A fitted model's guesses

With ML-r²SCAN+rVV10, we obtain for amorphous Ge<sub>81</sub>H<sub>19</sub> (at.%, 3.455 g/cm3) (remark: a learned potential made the glass) an energy of formation from the elements of 0.43 eV/atom.
Calculations on RbCu<sub>2</sub>As<sub>3</sub>Se<sub>3</sub> in No. 15 with ML-DFT-HSE06 yield an estimated bandgap energy of 1.32 eV.
Calculations on the (01-12) surface of Sc<sub>2</sub>TiB<sub>4</sub>O in No. 166 with ML-DFT-r2SCAN yield a γ<sub>surf</sub> of 2.50 J m-2.
Calculations on TlWPO4 in Cmcm (at 300 K) with ML-r²SCAN+U yield a κ<sub>lat</sub> without phonon-isotope scattering of 2.03 W/(m·K).